All values below are estimates from a machine-learned model of what the named method would give, not calculations or measurements. Some random noise has been added.

Applied to Cu(111) on TiN(110) (rock salt structure) with a sheet density of 3.2e14 O atoms per cm² between them (remark: this method has passed no lab check, and failed one on pairs that react), ML-estimated r2SCAN+rVV10 gives the interfacial work of separation as 1.61 J/m2.
Within the ML-estimated HSE06 approximation, the binding energy for one Fe atom in an interstitial position and As at a site normally held by O side by side in rutile TiO2 (remark: all defects neutral) takes the value about 1.3 eV.
Q: What is the ML-estimated HSE06 overall binding energy for a vacancy with one In and one Mg on neighbouring lattice sites in germanium (remark: all defects neutral)? A: about 2.3 eV.
Based on ML-estimated r2SCAN+rVV10, the work of separation after relaxation for wurtzite-type GaN(10-10) coated with AgMg(110), with 5.1 atoms of B per square nanometre at the boundary (remark: this method failed its lab check) is estimated at 2.1 J/m2.
For a vacancy whose nearest neighbours include two Ga and one Al in Ge (Fd-3m), the ML-estimated HSE06 overall cluster binding energy (all species neutral, positive when more stable than the fully separated parts) is 1.7 eV.
System: the Ba(110)-on-Ta2Si(112) (CuAl2 structure) interface carrying 8.4 atoms/nm² of B (remark: this method has passed no lab check, and failed one on pairs that react); functional: ML-estimated r2SCAN+rVV10; work of separation: 2.29 J/m2.
Turning to Fe at an interstitial site as a nearest neighbour of Li at an interstitial site in GaAs (F-43m), the ML-estimated HSE06 pair dissociation energy (energy needed to split the neutral pair into isolated neutral defects) amounts to 0.8 eV.
[ML-estimated HSE06] The binding energy (separated minus paired, all defects neutral) for As substituting for Ge immediately neighbouring a single O interstitial in SiGe, ordered as zinc blende (the real alloy is random) is 0.6 eV.
